AlAu$_{4}$Ba$_{2}$Ge$_{3}$ (space group P$\bar{4}$m2) by ML-r2SCAN -> elastic tensor component C$_{44}$ 39.8 GPa
C$_{10}$H$_{8}$Br$_{2}$HgN$_{2}$S$_{2}$ (space group C2/c) by ML-r2SCAN+rVV10 -> elastic tensor component C$_{44}$ 3.4 GPa
CrAuP$_{2}$S$_{6}$ (space group P2/c) by ML-r2SCAN+rVV10 -> elastic tensor component C$_{44}$ 13.4 GPa
PbSrBr$_{4}$Cl$_{2}$ (space group Imm2) by ML-r2SCAN -> elastic tensor component C$_{44}$ 4.8 GPa
Zr$_{2}$PdFeO$_{6}$ (space group R3) by ML-r2SCAN+U -> elastic tensor component C$_{44}$ 46.4 GPa
Ni$_{2}$CrAl$_{2}$Ti$_{2}$ZrBa (space group P$\bar{4}$m2) by ML-r2SCAN -> elastic tensor component C$_{44}$ 42.3 GPa
PdSc$_{6}$Sb$_{2}$ (space group P$\bar{6}$2m) by ML-r2SCAN -> elastic tensor component C$_{44}$ 53.7 GPa
Pd$_{2}$Ni$_{4}$GaCr (space group I4/mcm) by ML-r2SCAN -> elastic tensor component C$_{44}$ 108.6 GPa
Cu$_{6}$Cr$_{2}$VLi$_{8}$O$_{17}$ (space group P$\bar{4}$) by ML-r2SCAN -> elastic tensor component C$_{44}$ 42.0 GPa
SnAg$_{2}$La$_{5}$ (space group I4/mcm) by ML-r2SCAN -> elastic tensor component C$_{44}$ 17.6 GPa
SrCu$_{3}$Mg$_{2}$ (space group R$\bar{3}$m) by ML-r2SCAN -> elastic tensor component C$_{44}$ 24.4 GPa
GaZn$_{4}$Ca (space group P$\bar{6}$m2) by ML-r2SCAN -> elastic tensor component C$_{44}$ 40.0 GPa
Ru$_{4}$Cr$_{2}$Ba$_{2}$O$_{13}$ (space group C2/m) by ML-r2SCAN+U -> elastic tensor component C$_{44}$ 56.2 GPa
Sc2Nb3PtRh7W (space group P3m1) by ML-r2SCAN -> elastic tensor component C$_{44}$ 67.0 GPa
Ga$_{3}$RhRu$_{2}$Hf$_{3}$ (space group P$\bar{6}$2m) by ML-r2SCAN -> elastic tensor component C$_{44}$ 77.5 GPa
Sc7HfB16 (space group P6/mmm) by ML-r2SCAN -> elastic tensor component C$_{44}$ 207.7 GPa
La5Pd7 (space group Pmm2) by ML-r2SCAN -> elastic tensor component C$_{44}$ 16.6 GPa
In2PtSn (space group Cmc21) by ML-r2SCAN -> elastic tensor component C$_{44}$ 28.2 GPa
Al$_{4}$Si$_{6}$MoIr$_{14}$ (space group R3) by ML-r2SCAN -> elastic tensor component C$_{44}$ 101.5 GPa
AlInCo$_{2}$O$_{6}$ (space group C2/m) by ML-r2SCAN+U -> elastic tensor component C$_{44}$ 86.3 GPa
Zn$_{6}$PdHf$_{2}$ (space group P$\bar{3}$m1) by ML-r2SCAN -> elastic tensor component C$_{44}$ 42.5 GPa
C$_{10}$H$_{12}$F$_{10}$Se$_{8}$ (space group P$\bar{1}$) by ML-r2SCAN+rVV10 -> elastic tensor component C$_{44}$ 7.9 GPa
C3H19NpNa2O12As2 (space group P-1) by ML-r2SCAN+rVV10 -> elastic tensor component C$_{44}$ 13.9 GPa
Cs2RbAlF6 (space group Fm-3m) by ML-r2SCAN -> elastic tensor component C$_{44}$ 11.9 GPa
Zr3Zn8Fe4 (space group I4/mmm) by ML-r2SCAN -> elastic tensor component C$_{44}$ 63.8 GPa
Ba$_{6}$S$_{5}$N (space group R$\bar{3}$c) by ML-r2SCAN -> elastic tensor component C$_{44}$ 25.1 GPa
AgNi$_{2}$La$_{2}$ (space group Cmmm) by ML-r2SCAN -> elastic tensor component C$_{44}$ 16.4 GPa
CrGaO$_{3}$ (space group P2$_{1}$3) by ML-r2SCAN+U -> elastic tensor component C$_{44}$ 106.1 GPa
Cu2MoPt2Rh2S10 (space group Imma) by ML-r2SCAN -> elastic tensor component C$_{44}$ 43.8 GPa
CuRhSe$_{2}$O$_{8}$ (space group C2/m) by ML-r2SCAN -> elastic tensor component C$_{44}$ 28.5 GPa
CuZnYLa (space group Amm2) by ML-r2SCAN -> elastic tensor component C$_{44}$ 16.9 GPa
ScGa2MoIr2 (space group P4/n) by ML-r2SCAN -> elastic tensor component C$_{44}$ 70.1 GPa